Surrogate-model predictions (not simulated directly):

Li3Y3HfS8 (space group R-3m) / ML-r2SCAN shifted to the HSE06 gap / predicted energy difference ΔE (absorption onset minus band gap): 0.546 eV
CsSi2O4(OH) (space group Pna21) / ML-r2SCAN shifted to the HSE06 gap / predicted energy difference ΔE (absorption onset minus band gap): 0.629 eV
NiZrF6 (space group R-3) / ML-r2SCAN+U shifted to the HSE06 gap / predicted energy difference ΔE (absorption onset minus band gap): 0.093 eV
HgSiN2 (space group I-42d) / ML-r2SCAN shifted to the HSE06 gap / predicted energy difference ΔE (absorption onset minus band gap): 0.616 eV
C22H28Ca3N2O14Mo2 (space group P-1) / ML-r2SCAN+rVV10 shifted to the HSE06 gap / predicted energy difference ΔE (absorption onset minus band gap): 0.046 eV
C3H3F3Bi4 (space group P21/c, No. 14) / ML-r2SCAN+rVV10 shifted to the HSE06 gap / predicted energy difference ΔE (absorption onset minus band gap): 0.285 eV
ScLiTe2 (space group P2/m, No. 10) / ML-r2SCAN+rVV10 shifted to the HSE06 gap / predicted energy difference ΔE (absorption onset minus band gap): 0.776 eV
CsYS2 (space group R-3m) / ML-r2SCAN+rVV10 shifted to the HSE06 gap / predicted energy difference ΔE (absorption onset minus band gap): 0.666 eV
Sr4GeSe2 (space group I-42d, No. 122) / ML-r2SCAN shifted to the HSE06 gap / predicted energy difference ΔE (absorption onset minus band gap): 0.097 eV
Sn11H13N5O5 (space group P1, No. 1) / ML-r2SCAN+rVV10 shifted to the HSE06 gap / predicted energy difference ΔE (absorption onset minus band gap): 0.238 eV
Cs2RbSbCl6 (space group P21, No. 4) / ML-r2SCAN+rVV10 shifted to the HSE06 gap / predicted energy difference ΔE (absorption onset minus band gap): 0.063 eV
MnKF4 (space group P63/m, No. 176) / ML-r2SCAN+U shifted to the HSE06 gap / predicted energy difference ΔE (absorption onset minus band gap): 0.106 eV
NaAl2SnP3 (space group R3m) / ML-r2SCAN+rVV10 shifted to the HSE06 gap / predicted energy difference ΔE (absorption onset minus band gap): 1.003 eV
Bi2Cu2TiCe2At2 (space group F-43m, No. 216) / ML-r2SCAN+rVV10 shifted to the HSE06 gap / predicted energy difference ΔE (absorption onset minus band gap): 0.251 eV
Os2Sc2Hg3BaO12 (space group Pn-3, No. 201) / ML-r2SCAN shifted to the HSE06 gap / predicted energy difference ΔE (absorption onset minus band gap): 0.394 eV
MoHf3N6 (space group P1, No. 1) / ML-r2SCAN shifted to the HSE06 gap / predicted energy difference ΔE (absorption onset minus band gap): 0.270 eV